Estimated by a model fitted to DFT

Calculations on I-42d ZnSnAs2(110) on Im-3 IrP3(110) with ML-predicted r²SCAN+rVV10 yield a work of separation of 1.74 J/m².

With ML-predicted r²SCAN+rVV10, we obtain for Pm-3n Mo3Ge(100) on P42/nmc HgI2(001) (remark: this method failed a lab check: work of separation) a work of separation of 1.66 J/m².

With ML-predicted r²SCAN+rVV10, we obtain for a ThOS (001)/SrHCl (001) stack a work of separation of 0.94 J/m².

Calculations on an Au (110)/ZnRh2O4 (110) stack with ML-predicted r²SCAN+rVV10 (remark: this method failed a lab check: work of separation) yield a work of separation of 1.93 J/m².

Calculations on Pm-3m PrMg(100) on Pm-3m YMg(110) with ML-predicted r²SCAN+rVV10 yield a work of separation of 1.6 J/m².

With ML-predicted r²SCAN+rVV10, we obtain for P-62m Pt2Ge(10-11) on P63/mmc Ru(10-10) a work of separation of 3.82 J/m².

Calculations on a SnF3 (110)/LaYO3 (001) stack with ML-predicted r²SCAN+rVV10 yield a work of separation of 1.17 J/m².

Calculations on a Ta2Se3 (10-1)/Sr2Nb2O7 (010) stack with ML-predicted r²SCAN+rVV10 (remark: this method failed a lab check: work of separation) yield a work of separation of 0.33 J/m².

With ML-predicted r²SCAN+rVV10, we obtain for a Hf2Ge (101)/AgGaS2 (101) stack (remark: this method failed a lab check: work of separation) a work of separation of 1.98 J/m².

Calculations on Im-3m Cr(111) on R-3m KLaO2(0001) with ML-predicted r²SCAN+rVV10 (remark: this method failed a lab check: work of separation) yield a work of separation of 0.38 J/m².

Calculations on a Zr2Ni (110)/AuZn (110) stack with ML-predicted r²SCAN+rVV10 yield a work of separation of 3.41 J/m².

With ML-predicted r²SCAN+rVV10, we obtain for C2/m NbAs2(20-1) on P6/mmm AlB2(10-12) a work of separation of 2.01 J/m².

Calculations on Ce (001)/HfSi2 (101) with ML-predicted r²SCAN+rVV10 (remark: this method has passed no lab check, and failed one on pairs that react) yield a work of separation of 2.92 J/m².

Calculations on R-3m NaTmS2(0001) on P2/c ScTaO4(110) with ML-predicted r²SCAN+rVV10 yield a work of separation of 0.56 J/m².

With ML-predicted r²SCAN+rVV10, we obtain for a SrPd2 (100)/LiPd (0001) stack a work of separation of 2.11 J/m².

With ML-predicted r²SCAN+rVV10, we obtain for a CaCO3 (0001)/hexagonal BN (0001) stack a work of separation of 0.29 J/m².

With ML-predicted r²SCAN+rVV10, we obtain for a cubic La (100)/TiRe (111) stack a work of separation of 3.8 J/m².

Calculations on Ce (001)/TiSi (210) with ML-predicted r²SCAN+rVV10 (remark: this method has passed no lab check, and failed one on pairs that react) yield a work of separation of 2.37 J/m².

With ML-predicted r²SCAN+rVV10, we obtain for an Yb (110)/AgCuS (110) stack (remark: this method failed a lab check: work of separation) a work of separation of 2.31 J/m².

With ML-predicted r²SCAN+rVV10, we obtain for a CoPt (001)/Cu3Ge (100) stack a work of separation of 3.68 J/m².

With ML-predicted r²SCAN+rVV10, we obtain for a Ta2Te3 (20-1)/Ir (110) stack a work of separation of 1.72 J/m².

Calculations on Fm-3m Co2MnGe(110) on Fd-3m Si(110) with ML-predicted r²SCAN+rVV10 (remark: this method failed a lab check: work of separation) yield a work of separation of 3.49 J/m².

With ML-predicted r²SCAN+rVV10, we obtain for an YPt3 (100)/LaPd3 (110) stack a work of separation of 3.51 J/m².

With ML-predicted r²SCAN+rVV10, we obtain for a Sr3P4 (010)/BaMg2P2 (0001) stack a work of separation of 0.71 J/m².